Within ML-r2SCAN meta-GGA, LuAgSb2 (P4/nmm) is found to have a rigidity modulus of 29.2 GPa.

In0.25Ga0.75P/Zn0.5625Cd0.4375Se on In0.25Ga0.75P(001) was studied in ML-HSE06 with spin–orbit coupling (remark: this method failed a lab check), where its band offset CBM(Zn₀.₅₆₂₅Cd₀.₄₃₇₅Se) − CBM(In₀.₂₅Ga₀.₇₅P) equals -0.57 eV.

Within ML-r2SCAN+rVV10, Bi₂Ba₅O₂ (P4/mmm, no. 123) is found to have a bulk elastic modulus of 39.3 GPa.

Within ML-HSE06 with spin–orbit coupling, Zn0.75Cd0.25S0.1875Se0.125Te0.6875/Zn0.6875Cd0.3125S on AlAs0.9375P0.0625(001) (remark: this method failed a lab check) is found to have a band offset VBM(Zn₀.₇₅Cd₀.₂₅S₀.₁₈₇₅Se₀.₁₂₅Te₀.₆₈₇₅) − VBM(Zn₀.₆₈₇₅Cd₀.₃₁₂₅S) of 1.47 eV.